Surrogate-model predictions for real and hypothetical materials (not calculations)

ML-r²SCAN gives the (001) surface of CaAs2Ir2 [I4/mmm] an E_vac − E_F of 2.59 eV.
ML-HSE06 + spin-orbit coupling predicts that the AlAs0.5P0.5/In0.125Al0.5625Ga0.3125P heterojunction, (110) orientation, at the in-plane lattice constant of Ge (remark: this method failed a lab check) has a CBO (In0.125Al0.5625Ga0.3125P − AlAs0.5P0.5) of 0.10 eV.
ML-r²SCAN+rVV10 predicts that La2O2Se (0001) grown on CaGa4O7 (110) (remark: this method failed a lab check) has an ideal work of separation of 1.60 J/m2.
ML-RPBE gives the (01-11) face of Sr2IrGa6 [#164] a ΔE_ads(CH3) at the RPBE level of 0.73 eV.
ML-r²SCAN+rVV10 predicts that the (001) face of CsErGeS4 [#19] (from the bulk band edges) (remark: 4f levels left out) has a VBM depth below vacuum of 3.95 eV.
ML-r²SCAN+rVV10 predicts that amorphous Sb39Sr32Mg17Ge12 oxide (remark: a learned potential made the glass) has a dens. of 4.94 g cm⁻³.
ML-r²SCAN gives Cs2Rb2RhO4 [C2/m] an E_form of -1.28 eV atom⁻¹.
ML-r²SCAN gives LaCu3Ru4O12 [#204] a shear elastic modulus of 89 GPa.
ML-r²SCAN+rVV10 gives ZrSi2 (010) grown on BaMoO3 (100), coincidence cell 3 (remark: this method failed a lab check) an ideal work of separation of 2.70 J/m2.
ML-r²SCAN+rVV10 predicts that TiSi2 (010) (Cmcm) grown on hexagonal MoTe2 (0001) (remark: this method failed a lab check) has an ideal work of separation of 1.02 J/m2.
ML-r²SCAN+rVV10 gives monolayer WSSe (S side down) on Sn(101) an ideal work of separation (unrelaxed) of 0.36 J/m2.
ML-r²SCAN with HSE06 band edges predicts that the Er5Si3/Si (001) interface, with interfacial H (remark: this method failed a lab check; 4f levels left out) has an n-type Schottky barrier height of 0.18 eV.